Estimates for ideal, clean interfaces

Calculations on P6$_3$/mmc Ti(0001) deposited on Fm$\bar{3}$m PrH$_2$(111) with ML-predicted r²SCAN+rVV10 yield a work of separation (WoS) of 2.4 J/m2. Calculations on Fm$\bar{3}$m Pd(100) deposited on Cmc2$_1$ Cs$_2$Se$_3$(110) with ML-predicted r²SCAN+rVV10 (remark: this method failed a lab check: work of separation) yield a work of separation (WoS) of 1.4 J/m2.